Estimated by a model fitted to DFT

* Pm-3m Sc3InN(111) on R-3m PdCoO2(0001): ML-r2SCAN+rVV10 work of separation 5.56 J m⁻²
* monoclinic MoO2 (010)/Ag (100): ML-r2SCAN+rVV10 work of separation 0.87 J m⁻²